Learned estimates of DFT results for materials that may not exist

1. monoclinic ordered GeTe$_{0.5}$S$_{1.5}$ in Cm, #8: ML-r2SCAN and r2SCAN+rVV10 static dielectric constant 7.0
2. SiGe (Ge fraction 0.78125)/SiGe (Ge fraction 0.53125) heterojunction, coherently strained to (001)-oriented Si$_{0.375}$Ge$_{0.625}$: ML-HSE06 with spin–orbit coupling (remark: this method failed a lab check) CBO (Si$_{0.46875}$Ge$_{0.53125}$ − Si$_{0.21875}$Ge$_{0.78125}$) -0.21 eV
3. tetragonal La$_{3}$Sb in P4$_{2}$/n, #86: ML-r2SCAN+rVV10 estimated E$_{g}$ 0.00 eV
4. monoclinic In$_{2}$HgSnI$_{4}$ in C2/m, #12: ML-r2SCAN+rVV10 estimated E$_{g}$ 1.05 eV
5. tetragonal Ti$_{4}$Ir$_{3}$ in I4/mmm, #139: ML-DFT (r2SCAN) estimated E$_{g}$ 0.00 eV
6. trigonal Sc$_{6}$C$_{2}$O$_{2}$N in P$\bar{3}$m1, #164: ML-hybrid DFT (HSE06) estimated E$_{g}$ 0.00 eV
7. trigonal Sr$_{6}$La$_{3}$Ga$_{2}$GeAl$_{6}$O$_{27}$ in P$\bar{3}$1m, #162: ML-DFT (r2SCAN) formation energy per atom -3.01 eV atom⁻¹
8. a-In–Ge–S (69 at.% In, 11 at.% Ge and 20 at.% S): ML-r2SCAN+rVV10 (remark: a learned potential made the glass) Young's modulus 42.5 GPa
9. HfO$_{2}$–crystalline W$_{3}$SbN$_{4}$ interface, with 7 O/nm² at the interface: ML-DFT (r2SCAN) (remark: a learned potential made the glass) unrelaxed W$_{ad}$ 3.54 J m-2
10. Pt in Fm-3m, dilute Ge solute: ML-DFT (r2SCAN) dissolution energy from the elemental solute -0.72 eV
11. triclinic Si$_{10}$H$_{8}$Hf$_{4}$O$_{6}$Pb in P1, #1, point defect V$_\text{H}$: ML-hybrid DFT (HSE06) (remark: further charges may be stable) (+1/0) level relative to the valence band maximum 0.69 eV